Estimates for ideal, clean interfaces

| formula | theory | work of separation [J/m²] |
|---|---|---|
| film of I-42d CuInS2(101) on R-3m RbLaO2(0001) | ML-predicted r2SCAN+rVV10 | 0.3 |
| film of Pnma SrRuO3(100) on Pm-3n V3Si(100) | ML-predicted r2SCAN+rVV10 | 3.6 |
| film of P42/mnm IrO2(100) on Fm-3m NiSi2(110) | ML-predicted r2SCAN+rVV10 | 3.1 |
| film of P-3m1 MgBr2(0001) on R-3m RbLaS2(10-14) | ML-predicted r2SCAN+rVV10 | 0.2 |